# Values estimated by a neural network for real and hypothetical materials

P4_132 Ta3Al2C(100)/I4/mcm Ta2Ni(101) was studied in ML-r2SCAN+rVV10 (remark: this method failed a lab check), where its interface separation energy equals 5.47 J m-2.
Within ML-r2SCAN+rVV10, Fm-3m SrS(100) on Pnma SnSe(100) (remark: this method failed a lab check) is found to have an interface separation energy of 0.47 J m-2.
R-3m NaInS2(10-14) on P4/nmm BaHfN2(001) was studied in ML-r2SCAN+rVV10 (remark: this method failed a lab check), where its interface separation energy equals 0.92 J m-2.
Within ML-r2SCAN+rVV10, C2/m BiSe2(100)/Pnma SrCO3(001) (remark: this method failed a lab check) is found to have an interface separation energy of 0.41 J m-2.
Within ML-r2SCAN+rVV10, R-3 BaSnF6(10-10) on Fm-3m SnTe(110) (remark: this method failed a lab check) is found to have an interface separation energy of 0.25 J m-2.
Within ML-r2SCAN+rVV10, P2_13 CoSi(100)/Cmcm Hf3AlN(010) (remark: this method failed a lab check) is found to have an interface separation energy of 4.56 J m-2.
Within ML-r2SCAN+rVV10, I4/mmm Mn2Au(001)/Fm-3m Li3Sb(111) (remark: this method failed a lab check) is found to have an interface separation energy of 1.38 J m-2.
R-3m RbDyS2(11-20)/I-43d Bi4Ge3O12(110), coincidence cell 2 was studied in ML-r2SCAN+rVV10 (remark: this method failed a lab check), where its interface separation energy equals 1.03 J m-2.